A fitted model's guesses for materials that may not exist (not simulated directly):

Compound	Theory	Hole polaron binding energy [meV]
thortveitite-type cadmium pyrovanadate	ML-DFT-r2SCAN	206